Properties predicted by machine learning for real and hypothetical materials (not simulated directly)

At the ML-r2SCAN meta-GGA level, Ca1 Pd9 Sc2 [P4/mmm, no. 123] shows a highest plasma frequency of 4.36 eV.